Machine-learning estimates, not calculations

- θ-aluminium oxide, pair made of a Fe dopant on an Al site and a Ga dopant on an O site (Fe_Al–Ga_O): estimated HSE06 hybrid DFT pair binding energy ((Fe_Al–Ga_O)[+2] from Fe_Al[0] + Ga_O[+2], isolated defects minus complex) 2.21 eV
- 4H-carborundum, pair made of Si on the C site and a Zn dopant on a C site (Si_C–Zn_C): estimated HSE06 hybrid DFT pair binding energy ((Si_C–Zn_C)[+2] from Si_C[+1] + Zn_C[+1], isolated defects minus complex) 1.22 eV
- β-gallia (C2/m, #12), Bi_i diffusion, 3+ charge state: estimated HSE06 hybrid DFT migration barrier 1.32 eV
- monoclinic hafnium dioxide (P21/c, #14), pair made of a Re dopant on a Hf site and a Li interstitial (Re_Hf–Li_i): ML-estimated HSE06 hybrid DFT (remark: shallow levels aren't counted) (+1/0) donor level above the valence band 4.45 eV
- monoclinic zirconium oxide (P21/c, #14), pair made of a P dopant on an O site and a W dopant on a Zr site (P_O–W_Zr): estimated HSE06 hybrid DFT (remark: shallow levels aren't counted) (+8/+7) transition level above the valence band 0.21 eV